Predictions of a model fitted to DFT (not calculations)

With ML-r²SCAN+rVV10 with HSE06 band edges, we obtain for Pm-3m Ti3InN(100) on I41/amd Mg2NF(001) (remark: this method failed a lab check) a φ_Bn of 0.83 eV.

Calculations on amorphous Al0.66Ge0.34O1.34N0.22 with ML-r2SCAN (remark: a learned potential made the glass) yield an estimated E_g including tail states of 3.16 eV.

Calculations on a fluorine substitutional on oxygen (F_O) in triclinic In(SeO3)(OH) [P-1] with ML-r²SCAN with HSE06 band edges (remark: further charges may be stable) yield a (0/-1) charge transition level above the VBM of 3.50 eV.

With ML-r2SCAN, we obtain for amorphous Fe43Co41Si16 (remark: a learned potential made the glass) a gravimetric density of 7.63 g/cc.

With ML-r2SCAN, we obtain for amorphous Ta2O5-SiO2-Al2O3-Sc2O3 (29.2 mol% Ta2O5, 14.6 mol% Al2O3 and 10 mol% Sc2O3, balance SiO2) (remark: a learned potential made the glass) an E_form of -3.06 eV per atom.

Calculations on the AlxGa1−xN (x = 0.6875)–In0.0625Al0.375Ga0.5625N heterointerface grown on AlN(0001) with ML-HSE06 with spin–orbit coupling (remark: this method failed a lab check) yield a valence-band offset (Al0.6875Ga0.3125N minus In0.0625Al0.375Ga0.5625N) of -0.47 eV.

Calculations on tetragonal Zn5Co4Al [P4/mmm] with ML-r2SCAN yield an intraband plasma frequency of 3.84 eV.

With ML-r2SCAN, we obtain for CaIn2Se4 [Cccm] a formation energy from the elements of -1.12 eV per atom.

Calculations on monoclinic Ba4AlNbO8 [P21/c] with ML-r2SCAN yield an ε_∞ of 3.88.

With ML-r2SCAN, we obtain for ZrTiPd6 [P4/mmm] an intraband plasma frequency of 2.44 eV.

With ML-r²SCAN+U+rVV10, we obtain for the (101) surface of Ra3Fe2O6 [C2] an ionization energy of 3.61 eV.

With ML-r²SCAN+rVV10, we obtain for rhombohedral NiMnTeS [R3m] a formation energy from the elements of -0.49 eV per atom.

With an ML model of a dielectric-dependent hybrid with spin–orbit coupling, we obtain for the β-(InxGa1−x)2O3 (x = 0.125)–β-(AlxGa1−x)2O3 (x = 0.75) heterointerface grown on β-AlGaO3(001) (remark: this method failed a lab check) a valence-band offset (β-In0.25Ga1.75O3 minus β-Al1.5Ga0.5O3) of 0.37 eV.

Calculations on Li4Tb2TmScTe8 [P21/m] with ML-r²SCAN+rVV10 yield a modulus of elasticity in shear of 23.2 GPa.

Calculations on the (100) facet of tetragonal Ni7InP2 [I4/mmm] with ML-r2SCAN yield a vacuum work function of 4.63 eV.

Calculations on Ni3Ir [Pnma] with ML-r2SCAN yield an orientation-averaged linear expansion coefficient α(300 K) of 10.2 ppm/°C.